Estimated by a model fitted to DFT

With ML-estimated HSE06, we obtain for As on O's site next to Cl on O's site in α-Al2O3 (R-3c) (remark: shallow levels aren't counted) an E(5+/4+) - E_VBM of 0.24 eV.
Calculations on a complex of a C dopant on an O site and a Na dopant on a Hf site (C(O)–Na(Hf)) in ferroelectric orthorhombic hafnium oxide with ML-HSE06 (remark: shallow levels aren't counted) yield an E(0/−) - E_VBM of 3.65 eV.
Calculations on Sb on Si's site next to Zn on Si's site in diamond cubic Si (Fd-3m) with ML-predicted HSE06 (remark: shallow levels aren't counted) yield an E(0/−) - E_VBM of 0.29 eV.
With surrogate HSE06, we obtain for a complex of a Lu dopant on a Zn site and an O vacancy (Lu(Zn)–V(O)) in wurtzite zinc oxide (No. 186) (remark: shallow levels aren't counted) an E(3+/+) - E_VBM of 1.14 eV.
Calculations on a complex of a Cr interstitial and a F interstitial (Cr(i)–F(i)) in 4H-silicon carbide (No. 186) with ML-estimated HSE06 (remark: shallow levels aren't counted) yield an E(+/0) - E_VBM of 1.56 eV.